Formula	Space group	System	Functional	Remark	Result
film of ZrRh3(111) on SrN2O6(100)	-	-	ML-r²SCAN+rVV10	this method failed a lab check	work of separation 1.54 J/m²
Ga4V7Ca7K2	P4mm	-	ML-r²SCAN+rVV10	-	shear modulus 15.6 GPa
(10-14)-oriented CaCl2 surface	P-3m1	-	ML-r²SCAN+rVV10	-	surface energy 0.27 J/m2
AlIn2SbTe3	P1	-	ML-HSE	-	predicted band gap 1.40 eV
Zr	P63/mmc	dilute-limit Mg incorporation	ML-r²SCAN	-	heat of solution from its element 0.23 eV
R-3m RbYS2(0001) on Fm-3m LaTe(100)	-	-	ML-r²SCAN+rVV10	this method failed a lab check	work of separation 0.19 J/m²
MgRu	Pm-3m	(211) surface	ML-r²SCAN	-	work function 3.71 eV
ML zirconium diselenide/bismuth(01-12) interface	-	-	ML-r²SCAN+rVV10	-	unrelaxed work of separation 0.37 J/m²